Rough figures, taken from calculations and perturbed at random.

We report the approximate PBE0 charge-state transition level (+/3+) referenced to the VBM for C on O's site next to N on O's site in alpha-quartz SiO2 (P3221) (remark: C_O–N_O(+3) may not be converged; the host may rearrange around C_O–N_O(+3)) as 1.6 eV.
According to approximate HSE06, the charge-state transition level (4-/2-) referenced to the VBM for F on O's site next to Ge on Y's site in cubic Y2O3 (Ia-3) (remark: some electrons of F_O–Ge_Y(-4) may be the host's own; the host may rearrange around F_O–Ge_Y(-4)) equals about 5.33 eV.
For O_C–B_C in C (Fd3̄m), approximate HSE06 gives the charge-state transition level (0/+) referenced to the VBM as 0.9 eV.
Entry for Sr_Zr–C_O in m-ZrO₂ (remark: C_O–Sr_Zr(+4) is lower with its parts further apart; the host may rearrange around C_O–Sr_Zr(+4); C_O–Sr_Zr(+4) may not be converged): approximate HSE06 charge-state transition level (2+/4+) referenced to the VBM = 2.96 eV.
